# Properties predicted by machine learning for materials that may not exist (not calculations)

With an ML model of the study of a defect (r2SCAN+rVV10, against HSE06's band edges), we obtain for the K interstitial in sodium gallium bromide NaGaBr4 (space group Pnma) (remark: further charges may be stable) a defect formation energy E_f (EF at midgap, most favorable chemical potentials) of 0.6 eV.
Calculations on a substitutional Cl impurity at the O site in Hf2WO4(PO4)2 (space group Pbcn) with ML-r2SCAN with HSE06 band edges (remark: further charges may be stable) yield a donor level (+/0) above Ev of 3.7 eV.
Calculations on Zn0.1875Cd0.8125Se/GaAs0.4375Sb0.5625 on GaAs(001) with ML-HSE06 with spin–orbit coupling (remark: this method failed a lab check) yield a valence band offset Ev(Zn0.1875Cd0.8125Se) − Ev(GaAs0.4375Sb0.5625) of -1.3 eV.
With ML-r²SCAN, we obtain for a (100)-oriented surface of monoclinic SrBiO3 a VBM depth below vacuum of 4.4 eV.
Calculations on amorphous PHfAlOxNy (P:Hf:Al = 84:9:7, O:N = 50:50) with ML-r2SCAN+rVV10 (remark: a learned potential made the glass) yield an elastic modulus of 133 GPa.
Calculations on Sn3SeS2 (space group P21/m) with ML-r2SCAN+rVV10 yield a hole mass of 0.4 m0.
Calculations on Sc5SeS5 (space group Cmmm) with ML-r²SCAN yield a bulk elastic modulus of 89 GPa.
Calculations on a (001)-oriented surface of Nb-V-Co compound Nb6VCo8 (space group Imma) with ML-r²SCAN yield a vacuum work function of 4.3 eV.
Calculations on a substitutional Cl impurity at the S site in SrYBS4 (space group P21/m) with ML-r2SCAN with HSE06 band edges (remark: further charges may be stable) yield a donor level (+/0) above Ev of 2.6 eV.
With ML-r²SCAN, we obtain for AsSr2Te2 (space group Ibam) a Drude plasma frequency calculated with r2SCAN of 2.0 eV.
Calculations on Fm-3m SrF2(110) on Pnma GeS(001) with ML-r2SCAN+rVV10 (remark: this method failed a lab check) yield a work of separation per unit area of 0.3 J/m^2.
With ML-r²SCAN, we obtain for Ag2TeO4 (space group P42/n) an electron effective mass of 0.4 m0.
Calculations on a neutral Y vacancy in Y-Al-Sn compound Y2AlSn (space group P21/m) (Y-rich conditions) with ML-r²SCAN yield an energy of formation of 3.1 eV.
With ML-r²SCAN, we obtain for Tm2Ge2O7 (space group P41212) an electron effective mass of 0.4 m0.
Calculations on a substitutional Ru impurity at the Li site in α-Li5AlO4 with ML-DD-RSH-CAM (remark: further charges may be stable) yield an acceptor level (0/-) above Ev of 7.9 eV.
Calculations on a (110)-oriented surface of W-Pt compound WPt2 (space group Immm) with an ML model of the study of adsorption in HSE06 (starting from r2SCAN's structures) yield a hydrogen adsorption energy calculated with the HSE06 hybrid functional of -0.6 eV.
With ML-r²SCAN, we obtain for amorphous In0.7Ti0.19Si0.11O1.65 (remark: a learned potential made the glass) an ε(0) of 17.
With ML-r2SCAN+rVV10, we obtain for LaBi6Ge5SbS14 (space group Cm) a shear modulus μ of 16 GPa.
With ML-GW (G0W0 from r2SCAN), we obtain for C11H10N2O4 (space group P-1) a predicted VBM–CBM gap of 4.3 eV.
With ML-r2SCAN+U+rVV10, we obtain for the titanium nickel oxide Ti8Ni15O30 (space group P-3m1) a predicted VBM–CBM gap of 1.3 eV.
With ML-HSE06, we obtain for the magnesium cadmium zinc selenide Mg2CdZn2Se5 (space group R3m) a predicted VBM–CBM gap of 2.2 eV.
Calculations on a substitutional Ge impurity at the Sr site in strontium barium tungsten oxide Sr2BaWO6 (space group P21/c) with ML-DD-RSH-CAM (remark: further charges may be stable) yield a donor level (+/0) above Ev of 3.6 eV.
Calculations on amorphous Co0.54Ta0.18Bi0.17B0.11 with ML-r²SCAN (remark: a learned potential made the glass) yield an energy of formation ΔEf of 0.1 eV per atom.
Calculations on a substitutional Cl impurity at the O site in YBS3O12 (space group C2/c) (at the allowed chemical potentials that minimize its formation energy) with ML-r2SCAN with HSE06 band edges (remark: further charges may be stable) yield a ΔHf (EF = E_VBM + Eg/2) of 2.3 eV.